Calculated results with some random noise added

crystal, space group, case, functional, remark, result
α-quartz SiO2, -, K at an interstitial site in the first coordination shell of Ge occupying one Si site, approximate HSE06, the host may rearrange around Ge_Si–K_i(-1), transition level above valence band (+1/-1) 5.06 eV
4H-SiC, P63mc, silicon-site vanadium complexed with a carbon interstitial, approximate HSE06, -, acceptor ionization energy (0/−1) 2.04 eV
β-Ga2O3, -, nearest-neighbor pair of Zn in place of one Ga atom and a N_O substitution, approximate HSE06, N_O–Zn_Ga(+1) is lower with its parts further apart; N_O–Zn_Ga(+1) has rearranged away from the named sites; the host may rearrange around N_O–Zn_Ga(+1), +2/+1 thermodynamic level (from VBM) 1.3 eV
hexagonal La2O3, P-3m1, Ge on the La sublattice with Zr substituting for La as its nearest neighbour, approximate HSE06, Ge_La–Zr_La(0) has rearranged away from the named sites; the host may rearrange around Ge_La–Zr_La(0), "+2/0 level, VBM-referenced 3.15 eV"